Learned estimates of DFT results for possibly hypothetical materials

With ML-r2SCAN with HSE06 band edges, we obtain for oxygen-site nitrogen in TiGeO4 in Cmmm (growth conditions most conducive to defect formation) (remark: further charges may be stable) a formation energy with the Fermi level at midgap of 2.81 eV. Calculations on a mercury vacancy in Be3ZnHgTe7 in P21 (growth conditions most conducive to defect formation) with ML-r2SCAN+rVV10 with HSE06 band edges (remark: further charges may be stable) yield a formation energy with the Fermi level at midgap of 0.36 eV. Calculations on antimony-site selenium in Ba2ZnSb2 in Ibam (growth conditions most conducive to defect formation) with ML-r2SCAN+rVV10 with HSE06 band edges (remark: further charges may be stable) yield a formation energy with the Fermi level at midgap of 1.05 eV. With an ML model of the study of a defect (r2SCAN+rVV10, against HSE06's band edges), we obtain for indium-site magnesium in AgHg2InS4 in Cm (remark: further charges may be stable) a mid-gap defect formation energy in the most favourable chemical-potential limit of 0.45 eV.